Surrogate-model predictions

Compound & Functional & Remark & Work of separation [J/m²] \\
\hline
orthorhombic Ti6Ge5 (010) on a body-centered cubic Mo (110) substrate & ML-r2SCAN+rVV10 & - & 4.36 \\
P-6m2 WC(11-20) on Fm-3m TaN(100) & ML-r2SCAN+rVV10 & - & 3.73 \\
cubic Fe3O4 (100) on a cubic CdSe (110) substrate & ML-r2SCAN+rVV10 & this method failed a lab check: work of separation & 0.69 \\
orthorhombic NiSi (111) on a rhombohedral PdCoO2 (0001) substrate & ML-r2SCAN+rVV10 & - & 5.28 \\